Calculated results with some random noise added

alpha-Al2O3 (space group R-3c), C substituting for O paired with Zr at an Al site | approximate HSE06 (remark: C_O–Zr_Al(+5) may not be converged; C_O–Zr_Al(+4) may not be converged; the host may rearrange around C_O–Zr_Al(+4); the host may rearrange around C_O–Zr_Al(+5)) | +5/+4 level relative to the VBM 1.63 eV
wurtzite AlN, O_N-Zr_Al complex | approximate HSE06 | transition level for +1/0 relative to the VBM 4.67 eV
hexagonal La2O3, N on O's site next to Sr on La's site | approximate HSE06 | transition level above valence band (-1/-2) 2.81 eV
diamond cubic Si (space group Fd-3m), Bi in place of one Si atom paired with interstitial F | approximate HSE06 | (+2/0) level measured from the valence band maximum 0.22 eV
α-quartz SiO2, Al_Si-Sn_Si complex | approximate HSE06 | transition level above valence band (0/-1) 1.53 eV
wurtzite GaN, Al at a site normally held by Ga next to one Mn atom in place of a host Ga atom | approximate HSE06 | thermodynamic 0/-1 level above the valence band 1.69 eV
zinc-blende InP, S on P's site next to a vacancy of In | approximate HSE06 (remark: S_P–v_In(+4) can rearrange into a lower defect; the host may rearrange around S_P–v_In(+4); S_P–v_In(+1) can rearrange into a lower defect; S_P–v_In can rearrange into a lower defect; at or just beyond a band edge in HSE06) | (+4/+1) level measured from the valence band maximum -0.1 eV
wurtzite ZnO, one Ag atom in place of a host Zn atom immediately neighbouring Li on the Zn sublattice | approximate HSE06 | ε(0/-1) above the valence band maximum 0.22 eV
crystalline InGaZnO4, with Ga and Zn ordered in rows, empty In lattice site with an extra H atom between lattice sites as its nearest neighbour | approximate HSE06 (remark: v_In–H_i(+2) can rearrange into a lower defect; the host may rearrange around v_In–H_i(+2); the host may rearrange around v_In–H_i(+1)) | +2/+1 ionization level above the VBM 0.14 eV
monoclinic HfO2 (space group P21/c), first-neighbour pair formed by one Sn atom in place of a host Hf atom and Sc at a site normally held by Hf | approximate HSE06 | -1/-3 ionization level above the VBM 4.42 eV
4H-SiC (space group P63mc), complex of B on the Si site and a missing Si atom | approximate HSE06 (remark: B_Si–v_Si(+1) can rearrange into a lower defect; B_Si–v_Si(0) can rearrange into a lower defect; B_Si–v_Si can rearrange into a lower defect; at or just beyond a band edge in HSE06) | ε(+1/0) − E_V -0.3 eV
m-ZrO2, nearest-neighbour pair of one Al atom in place of a host Zr atom and a single Hf atom replacing Zr | approximate HSE06 | transition level above valence band (0/-1) 1.36 eV
beta-Si3N4, nearest-neighbor pair of phosphorus on the silicon site and a P_Si substitution | approximate HSE06 (remark: some electrons of P_Si–P_Si(-4) may be the host's own; P_Si–P_Si(-4) may not be converged) | thermodynamic -2/-4 level above the valence band 5.76 eV
Hf0.5Zr0.5O2 in hafnia's polar orthorhombic form, with Hf and Zr in alternate (001) planes, Al on Zr's site next to a vacancy of O | approximate HSE06 | thermodynamic +2/+1 level above the valence band 0.2 eV
zircon-type ZrSiO4, La at a site normally held by Zr in the first coordination shell of the P_Si substitutional defect | approximate HSE06 | energy of the +1/0 transition above the valence band top 0.09 eV
C (space group Fd-3m), single Al atom replacing C next to a single Al atom replacing C | approximate HSE06 | transition level for 0/-1 relative to the VBM 4.01 eV
zinc-blende AlAs (space group F-43m), nearest-neighbor pair of a Te_As substitution and a Te_As substitution | approximate HSE06 (remark: the host may rearrange around Te_As–Te_As(0)) | transition level above valence band (+2/0) 2.27 eV
rhombohedral LaAlO3, Mg on Al's site next to Si on Al's site | approximate HSE06 | position of the +2/+1 level above the VBM -0.37 eV
monoclinic Ga2O3, single Li atom replacing Ga as a nearest neighbour of one Cl atom in place of a host O atom | approximate HSE06 (remark: the host may rearrange around Cl_O–Li_Ga(+2)) | position of the +2/+1 level above the VBM 0.69 eV
zinc-blende GaSb, one Zn atom in place of a host Ga atom directly beside the Sb monovacancy | approximate HSE06 | +2/0 ionization level above the VBM -0.19 eV
rutile TiO2, Al on Ti's site next to Ga on Ti's site | approximate HSE06 (remark: sensitive to the host's soft mode) | transition level above valence band (0/-2) 0.42 eV
zinc-blende GaAs (space group F-43m), Se atom occupying an As site next to substitutional Sn on the Ga sublattice | approximate HSE06 | +2/0 thermodynamic level (from VBM) 0.85 eV
rutile SnO2, nearest-neighbor pair of In replacing a Sn atom and substitutional F on the O sublattice | approximate HSE06 | +1/0 level, VBM-referenced -0.17 eV
quartz-type GeO2, N on O's site next to Y on Ge's site | approximate HSE06 (remark: N_O–Y_Ge can rearrange into a lower defect; the host may rearrange around N_O–Y_Ge(+1); the host may rearrange around N_O–Y_Ge(+2)) | +2/+1 ionization level above the VBM 2.14 eV